TiRh3Bi12 (R-3, No. 148) | ML-r2SCAN+rVV10 | Young's modulus: 80 GPa